Estimates for ideal, clean interfaces

Q: What does ML-predicted r²SCAN+rVV10 give for the Cd(0001)/CaO(001) interface (remark: this method failed a lab check: a work of adhesion's change between two substrates)?
A: The work of interfacial separation per unit area is 0.63 J/m2.

Task: estimate the ML-predicted r²SCAN+rVV10 result for Pmc21 AlGaN2(010) [wurtzite (10-10)] on R-3m B6As(01-12).
Answer: interface separation energy 2.98 J/m2